formula  theory  remark  result
MgSe/Hg0.375Cd0.625S heterojunction (substrate: Si0.25Ge0.75(001))  ML-HSE06+SOC  this method failed a lab check  valence band discontinuity ΔE_v (positive if higher in MgSe) -0.47 eV
Ge/Si0.125Ge0.875 heterojunction (substrate: In0.625Al0.375P(110))  ML-HSE06+SOC  this method failed a lab check  valence band discontinuity ΔE_v (positive if higher in Ge) 0.07 eV
In0.4375Ga0.5625As/Si0.03125Ge0.96875 heterojunction (substrate: Si0.53125Ge0.46875(001))  ML-HSE06+SOC  this method failed a lab check  valence band discontinuity ΔE_v (positive if higher in In0.4375Ga0.5625As) -0.37 eV
In0.9375Ga0.0625As/In0.8125Al0.1875P heterojunction (substrate: InP(001))  ML-HSE06+SOC  this method failed a lab check  valence band discontinuity ΔE_v (positive if higher in In0.9375Ga0.0625As) 0.61 eV